In place of calculations or measurements, all entries below give a machine-learned model's estimate of what the named method would yield. Some random noise has been added.

Applied to a complex of platinum on the hafnium site and an oxygen vacancy in HfSiO4 (hafnium silicate) (I4_1/amd, #141), ML-estimated DFT-HSE06 gives the binding energy (positive if they attract) (between neutral defects) as 5.7 eV.
According to ML-estimated DFT-HSE06, the binding energy (positive if they attract) (between neutral defects) for an arsenic vacancy defect adjacent to the zirconium interstitial (v_As–Zr_i) in zincblende boron arsenide equals about 4.6 eV.
ML-estimated DFT-HSE06 puts the binding energy (positive if they attract) (between neutral defects) for Co on Al's site next to interstitial Ru in α-Al2O3 (R-3c) at about 1.7 eV.
Based on ML-estimated DFT-HSE06, the binding energy (positive if they attract) (between neutral defects) for the W_i–v_F pair in cubic calcium difluoride is estimated at 0.7 eV.
The predicted binding energy for neutral defects (positive if bound) for Ta on Ca's site next to interstitial Ru in CaF2 (Fm-3m), using ML-estimated DFT-HSE06, is 2.0 eV.
